# Output of a DFT surrogate for materials that may not exist

formula; symmetry; case; functional; remark; result
HfNi/a-ZrO2 stack; -; -; ML-r²SCAN; "a learned potential made the glass; this method failed a lab check"; effective work function 3.73 eV
Na2Ac2TeS3; P2_12_12_1; -; ML-r²SCAN; -; electronic permittivity 5.20
Ti2NiP (titanium nickel phosphide); P2_1/m; -; ML-r²SCAN+rVV10; -; predicted band gap 0.00 eV
Pd8Mn2Te (palladium manganese telluride); Imm2; -; ML-r²SCAN; -; formation energy -0.32 eV/atom
platinum; -; dilute S dopant; ML-r²SCAN; -; heat of solution from its element 1.76 eV
Fe0.65P0.19Co0.1Si0.06 glass; -; -; ML-r²SCAN; "a learned potential made the glass; the modulus is about 15% above a fully relaxed glass's"; Young's modulus 153 GPa
intermetallic MgNi4Cu; P-6m2; -; ML-r²SCAN; -; plasma frequency 4.64 eV
MoSe2(0001)/AlAs(110) heterojunction; -; -; ML-r²SCAN+rVV10 with HSE06 band edges; -; valence offset (film less substrate) 0.39 eV
intermetallic AuInBi; C2/m; -; ML-r²SCAN; -; predicted band gap 0.00 eV
BaGeF6; R-3m; K on Ba's site, in the growth that favours it most; ML-r²SCAN with HSE06 band edges; further charges may be stable; formation energy with Fermi level in mid gap -1.36 eV
amorphous Zr0.38Ti0.27La0.25W0.1O1.98; -; -; ML-r²SCAN+rVV10; a learned potential made the glass; formation energy -3.47 eV/atom
Mg(0001) on Ta2O5(110) (B-type pentoxide structure); -; -; ML-r²SCAN+rVV10; this method failed a lab check; work of separation 1.05 J/m²